ML estimates for real and hypothetical materials

Compound  Space group  Functional  Predicted bandgap energy [eV]
rhombohedral Sn₂SiTa₂O₉  R3c, No. 161  ML-HSE06  3.45
tetragonal Na₂Rb₂SeS  P4mm, No. 99  ML-HSE06+D3  3.22
LiPb2InO6  P21/c  ML-HSE06  1.77
monoclinic Na₂SHI  P2₁/m, No. 11  ML-G0W0 with spin-orbit coupling  5.84
Mg5Sc2HgSe4S6  P1  ML-GW (G0W0 from r²SCAN)  2.18
tetragonal NH₄HS₂O₇  I4₁/amd, No. 141  ML-HSE06  7.89
monoclinic TiRuCd₂O₆  P2₁/c, No. 14  ML-HSE06  1.44
orthorhombic MoTh₃N₆  Cmc2₁, No. 36  ML-HSE06  2.94
MnPt5Zn4  P4/mmm  ML-HSE06  0.00
BaSn(PO4)2  C2/m  ML-DD-r²SCANH with spin-orbit coupling  8.16
orthorhombic VTiP₂O₇  Fmm2, No. 42  ML-HSE06  2.33
tetragonal Cu₂GdLaO₂Te₂  P4mm, No. 99  ML-HSE06  2.17
La4YBe2AgTe10  Pnma  ML-HSE06  1.28
orthorhombic InOBr (indium oxybromide)  Pmmn, No. 59  ML-HSE06+D3  3.35
monoclinic CuGaZnCs₈Te₉  P2₁, No. 4  ML-HSE06  1.50
trigonal Ta₄Sb₇Se₁₇  P3, No. 143  ML-HSE06  0.04